ML-r2SCAN gives NiIr3Ga2 (P-3m1) a single-crystal elastic constant C13 of 166 GPa.

ML-r2SCAN+rVV10 gives Ta26W3Bi (P4/mmm) a single-crystal elastic constant C13 of 139 GPa.